{"compound": "LiYF4(101) (scheelite structure) with a Rh(111) overlayer", "method": "ML-r2SCAN+rVV10", "remark": "this method failed a lab check", "work of separation [J/m²]": 0.54}
{"compound": "LiAlO2(100) (γ-LiAlO2 structure) with a Pb(001) overlayer", "method": "ML-r2SCAN+rVV10", "remark": "this method failed a lab check", "work of separation [J/m²]": 0.29}
{"compound": "TiSi2(111) (C49 structure) with a Li(110) overlayer", "method": "ML-r2SCAN+rVV10", "remark": "this method failed a lab check", "work of separation [J/m²]": 1.87}
{"compound": "Ni2Si(210) (Co2Si structure) with a TiN(001) overlayer", "method": "ML-r2SCAN+rVV10", "remark": "this method failed a lab check", "work of separation [J/m²]": 2.03}
{"compound": "Ta3N5(011) (pseudobrookite structure) with a Pt(001) overlayer", "method": "ML-r2SCAN+rVV10", "remark": "this method failed a lab check", "work of separation [J/m²]": 2.09}
{"compound": "ZrO2(001) (tetragonal zirconia structure) with a Pt3Sn(111) overlayer", "method": "ML-r2SCAN+rVV10", "remark": "this method failed a lab check", "work of separation [J/m²]": 0.89}
{"compound": "Nb(110) on MoB(112) (α-MoB structure)", "method": "ML-r2SCAN+rVV10", "remark": "this method failed a lab check", "work of separation [J/m²]": 4.79}
{"compound": "LiGaO2(100) (β-NaFeO2 structure) with a Cu3Au(111) overlayer", "method": "ML-r2SCAN+rVV10", "remark": "this method failed a lab check", "work of separation [J/m²]": 1.58}
{"compound": "Ir(001) on Al-ended Nb2AlC(0001) (211 MAX structure)", "method": "ML-r2SCAN+rVV10", "remark": "this method failed a lab check", "work of separation [J/m²]": 5.58}
{"compound": "Cu3Au(111) on WO3(010) (monoclinic tungsten trioxide structure)", "method": "ML-r2SCAN+rVV10", "remark": "this method failed a lab check", "work of separation [J/m²]": 0.67}
{"compound": "Bi2O3(010) (bismite structure) with an Au(111) overlayer", "method": "ML-r2SCAN+rVV10", "remark": "this method failed a lab check", "work of separation [J/m²]": 0.59}
{"compound": "SiC(110) (zinc blende structure) with a CuPd(110) overlayer", "method": "ML-r2SCAN+rVV10", "remark": "this method failed a lab check", "work of separation [J/m²]": 3.21}
{"compound": "Li-terminated LiAlO2(101) (γ-LiAlO2 structure) with a Cr(110) overlayer", "method": "ML-r2SCAN+rVV10", "remark": "this method failed a lab check", "work of separation [J/m²]": 1.02}
{"compound": "Hf-terminated SrHfO3(101) (orthorhombic perovskite structure) with a Cu(111) overlayer", "method": "ML-r2SCAN+rVV10", "remark": "this method failed a lab check", "work of separation [J/m²]": 1.23}
{"compound": "LaOCl(001) (matlockite structure) with an AgMg(110) overlayer", "method": "ML-r2SCAN+rVV10", "remark": "this method failed a lab check", "work of separation [J/m²]": 0.31}
{"compound": "Hf-terminated SrHfO3(010) (orthorhombic perovskite structure) with an Y(0001) overlayer", "method": "ML-r2SCAN+rVV10", "remark": "this method failed a lab check", "work of separation [J/m²]": 1.98}